Learned estimates of DFT results (not first-principles results).

Crystal  Functional  Remark  n-type Schottky barrier [eV]
delafossite CuCrO2(11-20) covered by hexagonal WN(0001)  ML-r2SCAN+rVV10 with HSE06 band edges  this method failed a lab check  1.4
Pm-3m TiIr3(100) on P42/mnm MgF2(100)  ML-r2SCAN+rVV10 with HSE06 band edges  this method failed a lab check  2.9
I4/mmm Y2BiO2(101) on P2/c InNbO4(010)  ML-r2SCAN+rVV10 with HSE06 band edges  this method failed a lab check  0.8
P63/mmc Mg(10-11) on P4/nmm WO3(001)  ML-r2SCAN+rVV10 with HSE06 band edges  this method failed a lab check  -1.0
P6/mmm YSi2(10-10) on P4/nmm PrSF(001)  ML-r2SCAN+rVV10 with HSE06 band edges  this method failed a lab check; 4f levels left out  -0.1
orthorhombic Tl2BeF4(100) covered by fcc Ag(111)  ML-r2SCAN+rVV10 with HSE06 band edges  this method failed a lab check  2.1
tetragonal Dy2O2Te(101) covered by cubic MgPd(100)  ML-r2SCAN+rVV10 with HSE06 band edges  this method failed a lab check; 4f levels left out  0.7
orthorhombic Cs2P3(001) covered by rhombohedral Bi3Se4(0001)  ML-r2SCAN+rVV10 with HSE06 band edges  this method failed a lab check  1.4
rhombohedral GaF3(10-11) covered by rutile RuO2(100), lattice match 2  ML-r2SCAN+rVV10 with HSE06 band edges  this method failed a lab check  2.8
tetragonal Na3PaF8(001) covered by hexagonal Nb2AlC(10-10)  ML-r2SCAN+rVV10 with HSE06 band edges  this method failed a lab check  0.7
Pm-3m NdCd(110) on P63/mmc MoTe2(0001)  ML-r2SCAN+rVV10 with HSE06 band edges  this method failed a lab check; 4f levels left out  0.3
I41md TaP(103) on I-42m NiSi3P4(102)  ML-r2SCAN+rVV10 with HSE06 band edges  this method failed a lab check  0.5
cubic CeO2(111) covered by cubic LaCd(110)  ML-r2SCAN+rVV10 with HSE06 band edges  this method failed a lab check  0.7
hexagonal BeO(0001)A covered by cubic FeRh(110)  ML-r2SCAN+rVV10 with HSE06 band edges  this method failed a lab check  5.1
β-TeO3(11-20) covered by AlB2-type YSi2(10-10), lattice match 2  ML-r2SCAN+rVV10 with HSE06 band edges  this method failed a lab check  -0.3
chalcopyrite CuInTe2(110) covered by cubic Nb3Sn(100)  ML-r2SCAN+rVV10 with HSE06 band edges  this method failed a lab check  0.4